Estimated by a model fitted to DFT

orthorhombic Cu3Ge(100) with a tetragonal Ti5Se4(110) overlayer by estimated r2SCAN+rVV10 -> work of separation per unit area 1.34 J/m2
fcc Pd(100) with a tetragonal NbPd3(112) overlayer by estimated r2SCAN+rVV10 -> work of separation per unit area 4.21 J/m2
Pm-3m Ti3AlC(100) on F-43m BAs(100) by estimated r2SCAN+rVV10 (remark: this method failed a lab check: work of separation) -> work of separation per unit area 2.9 J/m2
cubic MgS(100) with a tetragonal TiAl(110) overlayer by estimated r2SCAN+rVV10 (remark: this method failed a lab check: work of separation) -> work of separation per unit area 0.82 J/m2
Pm-3m NbIr3(111) on Fd-3m ScNi2(111) by estimated r2SCAN+rVV10 -> work of separation per unit area 4.88 J/m2
Im-3m Ra(110) on Pm-3m FeNi3(100) by estimated r2SCAN+rVV10 -> work of separation per unit area 1.96 J/m2
trigonal NiTe2(0001) with a B2 HoRh(110) overlayer by estimated r2SCAN+rVV10 -> work of separation per unit area 2.04 J/m2
orthorhombic LiC(101) with a tetragonal Bi2O2Se(101) overlayer by estimated r2SCAN+rVV10 -> work of separation per unit area 0.53 J/m2
hexagonal TaB2(0001) with a rhombohedral Bi(0001) overlayer by estimated r2SCAN+rVV10 -> work of separation per unit area 1.45 J/m2
orthorhombic KAs(010) with a rock-salt InTe(111) overlayer by estimated r2SCAN+rVV10 (remark: this method failed a lab check: work of separation) -> work of separation per unit area 0.43 J/m2
hexagonal Ru(10-10) with a hexagonal LaCu2(0001) overlayer by estimated r2SCAN+rVV10 -> work of separation per unit area 3.53 J/m2
antiperovskite Ti3AlN(110) with a monoclinic CuAl(001) overlayer by estimated r2SCAN+rVV10 -> work of separation per unit area 3.93 J/m2
InSe(0001) [P-6m2] with a cubic TmAu(110) overlayer by estimated r2SCAN+rVV10 (remark: this method failed a lab check: work of separation) -> work of separation per unit area 1.13 J/m2
P-4m2 CdZnTe2(100) [zincblende (110)] on F-43m GaN(111)B by estimated r2SCAN+rVV10 -> work of separation per unit area 1.04 J/m2
trigonal Pd3P2S8(0001) with a tetragonal Ta3B2(100) overlayer by estimated r2SCAN+rVV10 (remark: this method failed a lab check: work of separation) -> work of separation per unit area 2.41 J/m2
hexagonal Sc5Si3(10-10) with an anti-ThCr2Si2-type Gd2BiO2(001) overlayer by estimated r2SCAN+rVV10 -> work of separation per unit area 2.25 J/m2
tetragonal BaHI(001) with a hexagonal Nb3Se4(11-20) overlayer by estimated r2SCAN+rVV10 (remark: this method failed a lab check: work of separation) -> work of separation per unit area 0.16 J/m2
trigonal CaMg2N2(0001) with a tetragonal CuBSe2(110) overlayer by estimated r2SCAN+rVV10 -> work of separation per unit area 0.51 J/m2
tetragonal CdSnAs2(110) with a bcc V(100) overlayer by estimated r2SCAN+rVV10 (remark: this method failed a lab check: work of separation) -> work of separation per unit area 2.86 J/m2
hexagonal Ti2AlC(0001) with a cubic HfW2(110) overlayer by estimated r2SCAN+rVV10 -> work of separation per unit area 4.41 J/m2
orthorhombic Cu3Sn(001) with a cubic TaN(100) overlayer by estimated r2SCAN+rVV10 -> work of separation per unit area 1.72 J/m2
B2 TbMg(110) with a L12 NbRh3(100) overlayer by estimated r2SCAN+rVV10 -> work of separation per unit area 3.95 J/m2
orthorhombic PtSi(101) with an orthorhombic ScSi(111) overlayer by estimated r2SCAN+rVV10 -> work of separation per unit area 2.87 J/m2
Fm-3m ZrC(100) on P63/mmc V2AlC(0001) by estimated r2SCAN+rVV10 -> work of separation per unit area 3.93 J/m2